Estimated by a model fitted to DFT

When the platinum monogermanide (011) [Pnma]/IrGe(011) [Pnma] interface is calculated with ML-estimated r2SCAN+rVV10, the interfacial work of separation is 3.13 J m-2. We ran ML-estimated r2SCAN+rVV10 on the interface between nickel(001) and Al-terminated aluminum diboride (0001) (remark: this method has passed no lab check, and failed one on pairs that react) and found that its interfacial work of separation is 5.22 J m-2. When the interface between ruthenium aluminide (110) and TiSi-terminated pentatitanium trisilicide (10−11) is calculated with ML-estimated r2SCAN+rVV10 (remark: this method has passed no lab check, and failed one on pairs that react), the interfacial work of separation is 3.67 J m-2. When the Pt3Ge(112) [I4/mcm]/silver(111) [Fm-3m] interface is calculated with ML-estimated r2SCAN+rVV10, the interfacial work of separation is 2.5 J m-2. When the interface between Cu3Au(111) and diamond-type carbon(111) is calculated with ML-estimated r2SCAN+rVV10 (remark: this method failed its lab check), the interfacial work of separation is 1.3 J m-2. When the rubidium hexachloroplatinate (111) [Fm-3m]/InSiTe3(0001) [P-31m] interface is calculated with ML-estimated r2SCAN+rVV10, the interfacial work of separation is 0.28 J m-2. When the potassium selenide (111) [Fm-3m]/molybdenum trioxide (100) [Pnma] interface is calculated with ML-estimated r2SCAN+rVV10, the interfacial work of separation is 0.44 J m-2. We ran ML-estimated r2SCAN+rVV10 on the trititanium aluminide (0001) [P6_3/mmc]/disilicon dinitride oxide (100) [Cmc2_1] interface (remark: this method failed a lab check: work of separation) and found that its interfacial work of separation is 3.8 J m-2. We ran ML-estimated r2SCAN+rVV10 on the gallium antimonide (110) [F-43m]/indium oxyfluoride (101) [Fddd] interface and found that its interfacial work of separation is 0.72 J m-2. When the sodium(111) [Im-3m]/Ta3AlC2(0001) [P6_3/mmc] interface is calculated with ML-estimated r2SCAN+rVV10, the interfacial work of separation is 1.4 J m-2. When the HfW2(110) [Fd-3m]/dinickel silicide (100) [Pnma] interface is calculated with ML-estimated r2SCAN+rVV10, the interfacial work of separation is 5.25 J m-2. We ran ML-estimated r2SCAN+rVV10 on P-4m2 AlInP2(112) [zincblende (110)] on I-42d CaGeN2(001) and found that its interfacial work of separation is 1.61 J m-2.